| crystal | symmetry | case | method | surface energy [J/m2] |
|---|---|---|---|---|
| Cd2 Na4 S11 Se1 Sn2 Zn4 | No. 2 | (001) slab | ML-r²SCAN+rVV10 | 0.5 |
| Al2 Ru5 Tm2 Zn1 | No. 65 | (100) slab | ML-r²SCAN | 1.9 |
| Ca3 Mn2 O8 | No. 166 | (01-15) slab | ML-r²SCAN | 0.7 |
| Ga1 Mn1 O4 Sc1 | No. 160 | (11-20) slab | ML-r²SCAN+rVV10 | 1.4 |
| Ag1 Na3 Nb4 O12 | No. 204 | (110) slab | ML-r²SCAN | 1.1 |
| Cu1 O3 Si1 | No. 57 | (211) slab | ML-r²SCAN+U | 0.6 |
| Al1 In1 S2 Se1 | No. 169 | (10-10) slab | ML-r²SCAN | 0.5 |
| Ta7NbO20 | P21/m | (10-1) surface | ML-r²SCAN+rVV10 | 1.2 |